compound  space group  theory  formation enthalpy [eV per atom]
Ca₄LaSe₅  I4/mmm  ML-r2SCAN+rVV10  -2.30
ScTiSbO₆  P321  ML-r2SCAN+rVV10  -2.87
SrCo₂(TeO₃)₂Cl₂  P2₁  ML-DFT (r2SCAN)  -1.56
GaTi2VO8  Cmce  ML-r2SCAN+rVV10  -2.82
Cd₂₁NiSe₂₂  P1̄  ML-hybrid DFT (HSE06)  -0.68
VTa₂NbC₄  P2/m  ML-DFT (r2SCAN)  -0.63
CuV₂Se₄  Fd3̄m  ML-DFT (r2SCAN)  -0.80
Co₂YbMgSb₂  P4̄m2  ML-r2SCAN+rVV10  -0.38